Approximate values from a learned model for known or invented materials:

Compound, Symmetry, Functional, Remark, Result
amorphous SiO2/HfO2 with an oxide layer of 75% Mo and 25% B, -, ML-r2SCAN, a learned potential made the glass; this method failed a lab check; the HfO2 is largely crystalline, ΔVT -0.229 V
Te4OsRu3Se4, Fmmm, ML-r2SCAN, -, formation energy from the elements -0.31 eV per atom
SrHfSi2O7, C2, ML-r2SCAN, -, effective hole mass 2.97 m_e
NpO2, Fm-3m, ML-r2SCAN, without LO-TO splitting, ω_max(Γ) 436 1/cm